# Neural-network predictions (not first-principles results)

Q: What does ML-r2SCAN+rVV10 give for the interface between CuAu (101) and Si-terminated Mo3Si (110) (A15 structure) (remark: this method failed a lab check)?
A: The work of separation W_sep is 2.78 J/m2.

Q: What does ML-DFT (r2SCAN) give for Al16Ga8Rh6Ru3 in #160?
A: The shear modulus G is 80 GPa.

Q: What does ML-HSE06+SOC give for the GaP1−xSbx (x = 0.625)–AlxGa1−xAs (x = 0.5) heterointerface on a (001) GaAs substrate (remark: this method failed a lab check)?
A: The conduction band step from GaP0.375Sb0.625 to Al0.5Ga0.5As is 0.07 eV.

Q: What does ML-r2SCAN with HSE06 band edges give for interstitial H in Mg2Ge2AsN3 in C2 (remark: further charges may be stable)?
A: The ε(+1/0) − Ev is 2.32 eV.

Task: estimate the ML-DFT (r2SCAN) result for strontium fluorochloride in #129 (remark: without LO-TO splitting).
Answer: highest phonon wavenumber at q = 0 (without LO–TO splitting) 312 cm^-1

Task: estimate the ML-r2SCAN+rVV10 result for amorphous La53Al24Ti17Nb6 oxide (remark: a learned potential made the glass).
Answer: formation energy per atom -3.54 eV per atom

Task: estimate the ML-r2SCAN+rVV10 result for the interface between K (110) and ReO3 (110) (rhenium trioxide structure) (remark: this method failed a lab check).
Answer: work of separation W_sep 1.78 J/m2

Q: What does ML-hybrid DFT (HSE06) give for InNO3 in #19?
A: The predicted band gap is 4.23 eV.

Task: estimate the ML-HSE06+SOC result for the In0.25Al0.6875Ga0.0625As–InxAl1−xAs (x = 0.625) heterointerface on a (001) InP substrate (remark: this method failed a lab check).
Answer: valence band step from In0.625Al0.375As to In0.25Al0.6875Ga0.0625As -0.11 eV

Task: estimate the ML-DFT (r2SCAN) result for ClNbTe in #12.
Answer: shear modulus G 15.1 GPa

Q: What does ML-r2SCAN+rVV10 with HSE06 band edges give for a tetragonal TiAl (001)/monoclinic Y2MoO6 (100) stack (remark: this method failed a lab check)?
A: The barrier height ΦBn is 0.31 eV.

Q: What does ML-RPBE give for the (100) surface of InAsTe3 in Cm?
A: The energy of hydrogen adsorption with the revised Perdew–Burke–Ernzerhof (RPBE) functional is 0.59 eV.

Task: estimate the ML-r2SCAN+rVV10 result for the interface between CuZn (110) and CuAlO2 (01−12) (delafossite structure) (remark: this method failed a lab check).
Answer: work of separation W_sep 0.98 J/m2

Task: estimate the ML-hybrid DFT (HSE06) result for AgAuCuH12Mn in #1.
Answer: electronic dielectric constant 4.70

Q: What does ML-DFT (r2SCAN) give for a largely disordered Tc3Pb gate on a-Al2O3, with 2 O/nm² at the interface (remark: a learned potential made the glass)?
A: The unrelaxed work of adhesion is 1.46 J/m2.

Q: What does ML-r2SCAN with hybrid band edges give for the a-Al0.9Nd0.1O1.09N0.27/Si interface (remark: a learned potential made the glass; this method failed a lab check; 4f levels left out)?
A: The electron tunneling barrier is 1.43 eV.

Task: estimate the ML-DFT (r2SCAN) result for the (01-12) surface of Y2Fe9Al8 in R-3m.
Answer: γ_surf 1.87 J/m2

Task: estimate the ML-hybrid DFT (HSE06) result for Cu2Se4SiSn in #152.
Answer: predicted band gap 1.73 eV

Q: What does ML-r2SCAN with HSE06's shift give for a-(Ta2O5)0.282(SiO2)0.41(HfO2)0.308 (remark: a learned potential made the glass; this method failed a lab check)?
A: The predicted Tauc gap is 5.03 eV.

Task: estimate the ML-DFT (r2SCAN) result for Bi-doped W at 550 K.
Answer: free energy of grain boundary segregation -2.33 eV

Task: estimate the ML-HSE06+SOC result for the In0.5625Al0.25Ga0.1875As–GaSb heterointerface on a (001) InP substrate (remark: this method failed a lab check).
Answer: valence band step from GaSb to In0.5625Al0.25Ga0.1875As -0.98 eV

Q: What does ML-DFT (r2SCAN) give for F8Sr2Zr(100) surface in #62 (from the bulk band edges)?
A: The IP is 8.75 eV.

Task: estimate the ML-DFT (r2SCAN) result for TiNi on diamond(111).
Answer: interfacial energy 2.49 J/m2

Task: estimate the ML-RPBE result for AgMg6Sn(11-21) surface in #187.
Answer: adsorption energy of COOH calculated with the RPBE functional -1.13 eV

Q: What does ML-DFT (r2SCAN) give for Gd4I3Na9O32Rb6Si4 in #2?
A: The ε∞ (r2SCAN) is 2.94.

Q: What does ML-DFT (r2SCAN) give for a-(SnO2)0.39(TiO2)0.32(ZnO)0.19(ZrO2)0.1 (remark: a learned potential made the glass)?
A: The ε(0) is 18.9.

Task: estimate the ML-DFT (r2SCAN) result for a Zr3Al gate on a-HfO2 (remark: a learned potential made the glass; this method failed a lab check).
Answer: Φm,eff 3.50 eV

Task: estimate the ML-DFT (r2SCAN) result for K10O16P4Sn(001) surface in #1.
Answer: IP 4.00 eV

Q: What does ML-hybrid DFT (HSE06) give for TlMgF3 in P63/mmc?
A: The predicted band gap is 5.65 eV.

Task: estimate the ML-DFT (r2SCAN) result for Pr4Pt7Ru(0001) surface in #166.
Answer: electron work function 2.86 eV

Task: estimate the ML-DFT (r2SCAN) result for La2O6PdSi(30-2) surface in #2.
Answer: IP 5.27 eV

Q: What does ML-r2SCAN+rVV10 give for Cu2FP in #12?
A: The predicted band gap is 0.00 eV.